ML estimates:

ML-r²SCAN+rVV10 gives monoclinic Ba2Te3 (space group C2/m) an elastic constant (C66) of 11.6 GPa.
ML-r2SCAN predicts that orthorhombic IrGa6 (space group Ima2) has a sunlight absorbed by an opaque piece of 34.0 %.
ML-r²SCAN+U predicts that triclinic Ba2SrFe3F12 (space group P-1) has an elastic constant (C13) of 43 GPa.
ML-r2SCAN gives hexagonal YMg3Cu2 (space group P6/mmm) a resistivity times mean free path along worst axis of 16.2 ×10⁻¹⁶ Ω m².
ML-r2SCAN predicts that a neutral Ge vacancy (V_Ge) in orthorhombic LaIrGe2 (space group Cmcm) (Ge-rich conditions) has a change of net moment of 0.01 μB.
ML-r2SCAN predicts that rhombohedral Ba6TmAc(BO3)6 (space group R-3) (remark: 4f levels left out) has an estimated least direct gap of 5.18 eV.
ML-r2SCAN gives orthorhombic CoPd2Bi2 (space group Cmcm) a transverse sound speed of 1.45 km/s.
ML-r²SCAN shifted to the HSE06 gap gives GaAgHgF7 (space group C2/c) a birefringence at 589 nm of 0.27.
ML-r2SCAN gives tetragonal MnPt12In3 (space group P4/mmm) an interband ε2 (1.5 eV) of 30.0.
ML-r2SCAN gives tetragonal Ba3VCuP6Rh11 (space group I4122) a resistivity times mean free path along best axis of 21.0 ×10⁻¹⁶ Ω m².
ML-r2SCAN predicts that orthorhombic MnRh5Ni2 (space group Pma2) has a Debye temperature of 428 K.
ML-HSE06 gives cubic Na6CaI8 (space group Fm-3m) an estimated band gap with spin-orbit coupling of 4.61 eV.